Machine-learning estimates for real and hypothetical materials (not simulated directly).

Formula & Symmetry & Functional & Result \\
\hline
La$_6$As$_5$F & C2/m, monoclinic & ML-r2SCAN+rVV10 & formation energy -2.0 eV/atom \\
Y7Au2S2 & I41md & ML-DFT (r2SCAN) & resistivity at 300 K 130 μΩ cm \\
Fr$_2$Pb$_3$C$_3$O$_9$F$_2$ & P6$_3$/mmc, hexagonal & ML-hybrid DFT (HSE06) & electronic permittivity 3.3 \\
Mn$_4$Ge & Pm$\bar{3}$m, cubic & ML-DFT (r2SCAN) & predicted band gap 0.0 eV \\